Surrogate-model predictions

ML-predicted HSE06 hybrid DFT gives the (F_O + Na_Hf) complex in m-HfO2 an E_bind for F_O^• + Na_Hf^× ⇌ (F_O–Na_Hf)^• (energy released on pairing) of 0.71 eV.

ML-predicted HSE06 hybrid DFT gives the (Ti_Ge + Co_i) complex in quartz-type GeO2 an E_bind for neutral defects (energy released on pairing) of 0.33 eV.

ML-HSE06 hybrid DFT predicts that In on Zr's site next to Mg on Si's site in ZrSiO4 (I41/amd) has an E_bind for In_Zr′ + Mg_Si^× ⇌ (In_Zr–Mg_Si)′ (energy released on pairing) of 0.42 eV.

ML-predicted HSE06 hybrid DFT predicts that the (In_Sn + Si_Sn) complex in rutile SnO2 (P4_2/mnm, tetragonal) has an E_bind for In_Sn′ + Si_Sn^× ⇌ (In_Sn–Si_Sn)′ (energy released on pairing) of 0.2 eV.

ML-predicted HSE06 hybrid DFT gives Na on Ga's site next to Zr on Ga's site in wurtzite GaN (P63mc) an E_bind for neutral defects (energy released on pairing) of 3.3 eV.

ML-predicted HSE06 hybrid DFT predicts that the (Ag_Hf + La_Hf) complex in Hf1 O4 Si1 (I4_1/amd, tetragonal) has an E_bind for Fermi energy at mid-gap (energy released on pairing) of -0.76 eV.

ML-HSE06 hybrid DFT gives B on Zr's site next to F on O's site in monoclinic ZrO2 (P21/c) an E_bind for B_Zr′ + F_O^• ⇌ (B_Zr–F_O)^× (energy released on pairing) of 0.79 eV.

surrogate HSE06 hybrid DFT predicts that the (Hf_Zn + Li_i) complex in wurtzite ZnO has an E_bind for neutral defects (energy released on pairing) of -0.93 eV.

ML-HSE06 hybrid DFT gives the (N_O + Si_Ti) complex in tetragonal SrTiO3 (I4/mcm, tetragonal) an E_bind for Fermi energy at the conduction band edge (energy released on pairing) of -0.08 eV.

ML-HSE06 hybrid DFT predicts that the (Cl_As + N_As) complex in zinc-blende GaAs (F-43m, cubic) has an E_bind for neutral defects (energy released on pairing) of 0.38 eV.

ML-HSE06 hybrid DFT gives the (Cu_i + H_i) complex in diamond cubic Si an E_bind for neutral defects (energy released on pairing) of 1.68 eV.

estimated HSE06 hybrid DFT gives the (S_O + Sr_Ga) complex in β-Ga2O3 (C2/m, monoclinic) an E_bind for S_O^•••• + Sr_Ga′ ⇌ (S_O–Sr_Ga)^••• (energy released on pairing) of 2.11 eV.

ML-HSE06 hybrid DFT gives the (F_N + N_B) complex in hexagonal BN an E_bind for F_N′ + N_B^× ⇌ (F_N–N_B)′ (energy released on pairing) of 3.78 eV.

ML-predicted HSE06 hybrid DFT predicts that Be on La's site next to interstitial Ni in rhombohedral LaAlO3 (R-3c) has an E_bind for Be_La′ + Ni_i^••• ⇌ (Be_La–Ni_i)^•• (energy released on pairing) of 2.41 eV.

ML-HSE06 hybrid DFT predicts that Ga on Al's site next to Sn on Al's site in zinc-blende AlAs (F-43m) has an E_bind for Ga_Al^× + Sn_Al^• ⇌ (Ga_Al–Sn_Al)^• (energy released on pairing) of 0.02 eV.

ML-estimated HSE06 hybrid DFT predicts that the (F_Se + P_Se) complex in 2H-WSe2 has an E_bind for F_Se^× + P_Se′ ⇌ (F_Se–P_Se)′ (energy released on pairing) of 0.18 eV.